# ML estimates for real and hypothetical materials (not first-principles results)

Q: What does ML-r²SCAN give for Pd6SnIn2 in P-62m, hexagonal?
A: The least unscreened plasma energy over polarisations is 5.1 eV.

Q: What does ML-r²SCAN give for Sc2AuIn8 in P4/mmm, tetragonal?
A: The least unscreened plasma energy over polarisations is 3.8 eV.